Estimates, from a fitted model

Caption: HoInO3 unit cell. ML-estimated static dielectric constant: 11.4. Caption: La4Si3O12 unit cell. ML-estimated static dielectric constant: 14.4. Caption: Ba5Nb2P2S15 unit cell. ML-estimated static dielectric constant: 21.8. Caption: HfTi2Zn4O10 unit cell. ML-estimated static dielectric constant: 30.9. Caption: CoZrAs2O8 unit cell. ML-estimated static dielectric constant: 11.3.